ML estimates for known or invented materials:

Ag6Ge2SiS9 (Cc) by ML-HSE06 hybrid DFT -> estimated band gap E_g 2.08 eV